# Estimates from a network trained on simulations for real and hypothetical materials (not first-principles results)

With ML-r2SCAN+rVV10 shifted to the HSE06 gap, we obtain for orthorhombic YRbSSe in Cmm2, orthorhombic a Δn(λ → ∞) of 0.073.
Calculations on tetragonal CaCu2Al2 in P4/nmm, tetragonal with ML-r2SCAN meta-GGA yield an interband contribution to ε2 at 1.5 eV of 17.1.
Calculations on pseudobrookite Fe2TiO5 with ML-r2SCAN+U yield a DOS-weighted average phonon frequency ωav of 372 1/cm.
Calculations on tetragonal MnZn3Al4 in P4/mmm, tetragonal with ML-r2SCAN meta-GGA yield a Re εr at 633 nm wavelength of -13.3.
Calculations on tetragonal BaAgPoF in P4/nmm, tetragonal with ML-r2SCAN+rVV10 yield a vibrational contribution to the free energy at 200 K of -20.4 meV/atom.
With ML-r2SCAN meta-GGA, we obtain for orthorhombic ZrTiB2 in Pmc21, orthorhombic a total DOS at the Fermi energy of 0.456 per eV per atom.
With ML-r2SCAN+rVV10, we obtain for an Al (001) coating on Nb2O5 (110) an interfacial separation of 1.58 Å.
With ML-r2SCAN meta-GGA, we obtain for cubic Sn3As4 in P-43m, cubic a largest piezoelectric shear constant d of 7.5 pC/N.
With ML-r2SCAN meta-GGA, we obtain for orthorhombic Ra2SrF6 in Immm, orthorhombic a transverse elastic wave velocity vt of 2.07 km s⁻¹.
With ML-r2SCAN meta-GGA, we obtain for Yb(CH3PdN)2(HCPd2)3 in C2 a Debye sound velocity vD of 2.21 km s⁻¹.
With ML-r2SCAN meta-GGA, we obtain for Sr2Mn3Cu6Sn in Fmmm a colour parameter L* of 79.4.
Calculations on MgTi2Pd3 in P4/mmm with ML-r2SCAN meta-GGA yield a λ_dip (reflectance) of 433 nm.
With ML-r2SCAN+SOC, we obtain for trigonal Fr3N2Cl9 in P-3m1, trigonal a valence-band spin splitting Δv of 0.00 meV.
With ML-r2SCAN meta-GGA, we obtain for cubic Si3Sb4 in P-43m, cubic an electron density-of-states effective mass of 0.66 m0.
With ML-r2SCAN meta-GGA, we obtain for K3Sb4O10(GdO3) in P-1 a predicted volume deformation potential of the minimum direct band gap of -4.27 eV.
With ML-r2SCAN meta-GGA, we obtain for monoclinic LiLa2OsO6 in C2, monoclinic (at a temperature of 300 K) a κph ∥ c of 2.88 W m⁻¹ K⁻¹.
Calculations on tetragonal Ca2Y6Mg7In8 in I4mm, tetragonal with ML-r2SCAN meta-GGA yield an interband contribution to ε2 at 1.5 eV of 30.4.
Calculations on Al on Be's site in BeTe in P63mc (in the growth that favours it most) with ML-r2SCAN with HSE06 band edges (remark: further charges may be stable) yield a ΔEf(q = +1) with the Fermi energy at the VBM of -0.53 eV.
Calculations on monoclinic CuBi2F8 in P21/c, monoclinic with ML-r2SCAN shifted to the HSE06 gap yield a direct optical absorption coefficient α at λ = 589 nm of 0.0 per μm.
Calculations on rhombohedral Ru5Sn2 in R-3m, rhombohedral with ML-r2SCAN meta-GGA yield a DOS at the Fermi level of 0.84 per eV per atom.
With ML-r2SCAN meta-GGA, we obtain for monoclinic RbCr3Se5 in Cm, monoclinic an E_coh with spin-orbit coupling of 3.61 eV/atom.
Calculations on cubic ScLi6O8 in Fm-3m, cubic with ML-r2SCAN meta-GGA yield an interband contribution to ε2 at 1.25 eV of 1.86.
With ML-r2SCAN+U, we obtain for monoclinic PbCo3(P2O7)2 in P21/c, monoclinic an E(VB) − E(VB−1) in the spin channel of the valence-band maximum of 0.002 eV.
Calculations on tetragonal IrRhH6 in P4/mmm, tetragonal with ML-r2SCAN meta-GGA yield a d(log moment)/d(log volume) of 1.56.
With ML-r2SCAN+rVV10, we obtain for orthorhombic Ni2SnTe3 in Imm2, orthorhombic a Debye sound velocity vD of 2.04 km s⁻¹.
With ML-r2SCAN meta-GGA, we obtain for tetragonal Ca4ZnSn3 in I4/mcm, tetragonal a formation energy per atom including spin-orbit coupling of -0.69 eV/atom.
With ML-r2SCAN meta-GGA, we obtain for orthorhombic TiCoRhCu in Pmmm, orthorhombic an rms electron group velocity at EF of 4.04 ×10⁵ m/s.
Calculations on hexagonal Zr12Ga10Fe in P6/mmm, hexagonal with ML-r2SCAN meta-GGA yield a stiffness coefficient c12 of 76 GPa.
With ML-r2SCAN meta-GGA, we obtain for tetragonal Sm7TcSn14P14W4 in P-4m2, tetragonal an interband contribution to ε2 at 5 eV of 11.3.
Calculations on CaPd4In2Mg in R-3m with ML-r2SCAN meta-GGA yield a θD of 234 K.
Calculations on triclinic HgMnTe3O12 in P1, triclinic with ML-r2SCAN+U yield an E(VB) − E(VB−1) in the spin channel of the valence-band maximum of 0.122 eV.
Calculations on orthorhombic HfCoAs in Pnma, orthorhombic with ML-r2SCAN meta-GGA yield a stiffness coefficient c44 of 113.2 GPa.